crystal	space group	method	bulk modulus B [GPa]
C18H10CuN4O4	P-1	ML-r2SCAN+rVV10	18.5